# Learned estimates of DFT results for possibly hypothetical materials (not calculations)

1. Ta (tantalum metal) in Im-3m, #229, dilute Bi dopant: ML-DFT (r2SCAN) E_sol relative to the pure solute element 0.73 eV
2. KNaSrCl4 in Imma: ML-r2SCAN+rVV10 electron effective mass 0.47 m_0
3. tungsten molybdenum sulfide (WMoS4) in Cmm2, #35, substitutional Cl impurity at the S site: ML-hybrid DFT (HSE06) (remark: further charges may be stable) charge-state transition level (+/0) referenced to the VBM 0.97 eV
4. hexagonal BN (0001)/cubic Ag2O (100): ML-r2SCAN+rVV10 with HSE06 band edges ΔE_v (BN relative to Ag2O) -1.41 eV
5. VCCl4 in P-1, #2: ML-r2SCAN+U+rVV10 compression modulus 13.1 GPa
6. orthorhombic CaAg (111)/marcasite-type OsSb2 (101) Schottky contact: ML-r2SCAN+rVV10 with HSE06 band edges (remark: this method failed a lab check) Φ_Bn 0.58 eV
7. a-Ge0.41Te0.38Sb0.21: ML-r2SCAN with HSE06's shift (remark: a learned potential made the glass; this method failed a lab check) estimated band gap energy by the Tauc method 0.33 eV
8. BeGeAsP in I212121, P vacancy: ML-DD-RSH-CAM (remark: further charges may be stable) charge-state transition level (0/−) referenced to the VBM 0.89 eV
9. Cu (111)/β-YF3-structured YF3 (001): ML-r2SCAN+rVV10 with HSE06 band edges Φ_Bn 4.50 eV
10. ZrSiS contact to single-layer HfS2: ML-r2SCAN+rVV10 unrelaxed work of adhesion 0.26 J/m2
11. calcium lithium selenide (CaLi2Se2) in P-3m1, #164, (10-11) slab: ML-r2SCAN+rVV10 VBM depth below vacuum 4.83 eV
12. Cu (001)/thortveitite-structured Y2Si2O7 (110): ML-r2SCAN+rVV10 with HSE06 band edges Φ_Bn 2.38 eV
13. barium calcium bromide (BaCaBr4) in R-3m, #166: ML-r2SCAN+rVV10 E_f -2.40 eV atom⁻¹
14. NiSiO3 (nickel metasilicate) in P2_12_12_1, #19, Ni vacancy migration, ion charge: 2, path: the easiest: ML-HSE06 on a learned potential's paths diffusion barrier 1.18 eV
15. a-La0.59Si0.32Ti0.09O1.71: ML-DFT (r2SCAN) (remark: a learned potential made the glass) estimated electronic gap counting tail states 3.88 eV
16. Cs4LaY3Ti6C2O24 in C2/c, #15: ML-DFT (r2SCAN) (remark: without LO-TO splitting) highest phonon wavenumber at q = 0 (without LO–TO splitting) 1595 cm^-1
17. a-Hf0.68Si0.32Ox: ML-DFT (r2SCAN) (remark: a learned potential made the glass) low-frequency dielectric constant 12.6
18. copper platinum silicide (Cu2PtSi) in Imm2, #44: ML-DFT (r2SCAN) E_f -0.29 eV atom⁻¹
19. cesium indium oxide (Cs8In8O19) in Cm, #8: ML-DFT (r2SCAN) direction-averaged phonon thermal conductivity of the isotopically pure crystal at 300 K from the Boltzmann transport equation with r2SCAN 1.01 W/m-K
20. Si(SeO3)2 in P2_1/c, #14: ML-hybrid DFT (HSE06) estimated band gap 6.26 eV
21. Sr4GeSe5 in I4, #79, at 300 K: ML-r2SCAN+rVV10 lattice thermal conductivity κ_l in the absence of isotopic disorder 1.67 W/m-K
22. Ca3B2N4 in Pnnm, #58, substitutional Be impurity at the B site, in the growth that favours it most: ML-r2SCAN with HSE06 band edges (remark: further charges may be stable) formation energy with the Fermi level at midgap 1.53 eV
23. Ca3MnFe2Ge6O18 in P21/c, Fe migration by the vacancy mechanism, charge: 1, path: the easiest: ML-r2SCAN on a learned potential's paths diffusion barrier 1.43 eV
24. Ni2Ge3O8 in R-3m, #166: ML-DFT (r2SCAN) high-frequency dielectric constant ε_∞ (r2SCAN) 3.98
25. bismuth neodymium oxide (Bi3Nd13O24) in C2, #5: ML-DFT (r2SCAN) (remark: without LO-TO splitting) highest phonon wavenumber at q = 0 (without LO–TO splitting) 590 cm^-1
26. amorphous Ge19Se27Te54: ML-DFT (r2SCAN) (remark: a learned potential made the glass) low-frequency dielectric constant 18.9
27. magnesium iron cobalt carbide (MgFeCo2C) in P4/mmm, #123, (102) slab: ML-RPBE ΔE_OH* (RPBE) -0.88 eV
28. intermetallic Li2TiIn in F-43m, #216: ML-DFT (r2SCAN) room-temperature resistivity 50 μΩ-cm
29. amorphous N49Ga14Se37: ML-r2SCAN+D3 (remark: a learned potential made the glass) estimated band gap excluding tail states 1.76 eV
30. hexagonal Hf5Ge3 (0001)/orthorhombic Bi2SiO5 (110) Schottky contact: ML-r2SCAN+rVV10 with HSE06 band edges (remark: this method failed a lab check) Φ_Bn 0.67 eV
31. Be9Zn8Cd3Te4Se16 in C2/c, #15: ML-DFT (r2SCAN) high-frequency dielectric constant ε_∞ (r2SCAN) 6.41
32. intermetallic Ga4Co2Pd5Sn4 in P-42m, #111, (100) slab: ML-DFT (r2SCAN) workfunction 4.55 eV